Calculated results with some random noise added

monoclinic HfO2, Ba_Hf substitution next to Lu on the Hf site by approximate HSE06 (remark: the host may rearrange around Ba_Hf–Lu_Hf(-1)) => thermodynamic -1/-3 level above the valence band 2.23 eV
β-Ga2O3 (C2/m), one Ca atom in place of a host Ga atom in the first coordination shell of the Zn-on-Ga substitution by approximate HSE06 => transition level above valence band (0/-1) 0.81 eV
GaN (P63mc), interstitial W diffusion, wurtzite, charge +3, unpaired electrons: 1 by approximate HSE06 => diffusion barrier (within the (0 0 1) plane) 1.47 eV